Approximate values from a learned model for real and hypothetical materials:

| Crystal | Functional | Result |
|---|---|---|
| tetragonal HfO2 (100) grown on BaS (100) | ML-r²SCAN+rVV10 with HSE06 band edges | valence-band offset (HfO2 minus BaS) -1.6 eV |
| InGaP2 (100) [zincblende (110)] grown on SrWO4 (001) | ML-r²SCAN+rVV10 with HSE06 band edges | valence-band offset (InGaP2 minus SrWO4) 3.7 eV |
| NaCl (110) grown on Si (100), fit 2 | ML-r²SCAN+rVV10 with HSE06 band edges | valence-band offset (NaCl minus Si) -4.2 eV |
| cubic LaAlO3 (110) grown on BaAgSb (10-10) | ML-r²SCAN+rVV10 with HSE06 band edges | valence-band offset (LaAlO3 minus BaAgSb) -4.1 eV |